Machine-learning estimates, not calculations

Crystal  Case  Method  Remark  Result
bixbyite Y2O3  substitutional nitrogen on the oxygen sublattice next to a beryllium atom at an interstitial site  estimated HSE06  shallow levels aren't counted  +1/-1 level, VBM-referenced 4.95 eV
rutile SnO2  Al on Sn's site next to interstitial C  ML-predicted HSE06  shallow levels aren't counted  transition level for +3/+1 relative to the VBM 2.36 eV
hafnon, HfSiO4  nearest-neighbor pair of an extra, interstitial N atom and substitutional F on the O sublattice  ML-HSE06  shallow levels aren't counted  depth of the +2/+1 level below the CBM 5.3 eV
m-ZrO2  1NN complex of one S atom in place of a host O atom with a single Mg atom replacing Zr  estimated HSE06  -  binding energy of the +6 complex 3.28 eV